Task: estimate the ML-r²SCAN result for Co₅O₄S [P6₃/mmc].
Answer: bulk modulus 165 GPa

Task: estimate the ML-r2SCAN on a learned potential's paths result for nitrogen vacancy hopping in Hf₂TiN [Immm] (path: the easiest).
Answer: migration barrier 2.71 eV

Q: What does ML-r²SCAN give for TiFe on top of GaP(100)?
A: The interface energy is 0.48 J/m².

Q: What does ML-HSE06 with spin–orbit coupling give for the GaSb₀.₁₂₅P₀.₈₇₅/In₀.₁₈₇₅Al₀.₆₈₇₅Ga₀.₁₂₅P heterojunction, pseudomorphic on GaAs(001) (remark: this method failed a lab check)?
A: The hole barrier from the first layer into the second is 0.70 eV.